InFeO₃ (indium iron oxide) (P31m, no. 157) by ML-r²SCANh => electronic permittivity 4.80
Mg₃O₂Se (P4/mmm, no. 123) by ML-DFT-r2SCAN => electronic permittivity 4.36
K₇YbH₉ (potassium ytterbium hydride) (Pm, no. 6) by ML-DFT-HSE06 => electronic permittivity 2.90
BeLi₂Na₆O₂S₄ (P2₁, no. 4) by ML-DFT-r2SCAN => electronic permittivity 3.29
AlInN₂O₄Zn₄ (Cmmm, no. 65) by ML-DFT-r2SCAN => electronic permittivity 4.76
Zn₄BeS₅ (zinc beryllium sulfide) (I4̄m2, no. 119) by ML-DFT-HSE06 => electronic permittivity 5.16
Mn₄O₂₄Th₃TiV₈ (P1̄, no. 2) by ML-PBEsol+U => electronic permittivity 6.90
PbY₄Ti₃O₁₄ (lead yttrium titanium oxide) (R3̄m, no. 166) by ML-r²SCAN and HSE06 => electronic permittivity 4.72
Ba2WO5 (P4mm) by ML-DFT-r2SCAN => electronic permittivity 3.65
Cs3SbS4 (I-43m) by ML-r²SCAN and r²SCAN+rVV10 => electronic permittivity 3.48
Sr₂Ti₁₁O₂₄ (strontium titanium oxide) (R3̄m, no. 166) by ML-HSE06, on the structure from r²SCAN+rVV10 => electronic permittivity in HSE06 5.24
Mg₃CrN₄ (magnesium chromium nitride) (P6̄m2, no. 187) by ML-DFT-r2SCAN => electronic permittivity by r2SCAN 9.1